These calculated values have been blurred a little, so none is exact

[approximate HSE06] ferroelectric orthorhombic HfO2, one N atom in place of a host O atom as a nearest neighbour of a single Ta atom replacing Hf (remark: some electrons of N_O–Ta_Hf(-8) may be the host's own; N_O–Ta_Hf(-8) may not be converged; some electrons of Ta_Hf(-5) may be the host's own; Ta_Hf(-5) may not be converged): association energy for N_O(-1) + Ta_Hf(-5) + 2 e⁻ → N_O–Ta_Hf(-8) = -0.39 eV